Approximate values from a learned model (not simulated directly).

At the ML-r²SCAN+U level, ordered Cs1.5Na0.5FeO4 in P-3m1, No. 164 shows a compression modulus of 28.9 GPa.
At the ML-r²SCAN+rVV10 with HSE06 band edges level, a NbSe2(0001) contact to Bi2Te2S(0001) (remark: this method failed a lab check) shows an electron Schottky barrier of 0.18 eV.